Surrogate-model predictions

crystal, symmetry, case, functional, remark, result
rutile GeO2, P42/mnm, Si-on-Ge substitution immediately neighbouring Te occupying one O site, surrogate HSE06, -, fixed-charge binding energy for Si_Ge(0) + Te_O(+1) → Si_Ge–Te_O(+1) 0.19 eV
"crystalline InGaZnO4, with Ga and Zn ordered in rows", -, P on Ga's site next to interstitial F, ML-predicted HSE06, -, complex binding energy with E_F at the conduction band's bottom 0.72 eV
4H-SiC, -, -1 state of Co substituting C and migrating via a C vacancy, surrogate r2SCAN, -, energy barrier for diffusion (excluding formation) 4.39 eV
zinc-blende GaAs, -, Ge on Ga's site next to interstitial Li, estimated HSE06, -, binding energy (positive if they attract) (Ge_Ga(+1) + Li_i(+1) → Ge_Ga–Li_i(+2)) -0.36 eV
HfZrO4, Pc, "nearest-neighbor pair of an O_i interstitial and Sc at a Hf site, an ordered alloy", surrogate HSE06, shallow levels aren't counted, ε(+2/+1) referenced to the valence band edge 0.62 eV
bixbyite Sc2O3, -, Ca atom occupying a Sc site paired with Re on the Sc site, surrogate HSE06, -, fixed-charge binding energy (q = -1) 0.17 eV
HfO2, Pca21, nearest-neighbor pair of substitutional Cu on the Hf sublattice and C on the Hf site, ML-estimated HSE06, shallow levels aren't counted, transition level above valence band (+1/0) 0.99 eV
rhombohedral LaAlO3, -, W occupying one Al site next to Hf substituting for La, ML-predicted HSE06, shallow levels aren't counted, transition level above valence band (0/-1) 4.93 eV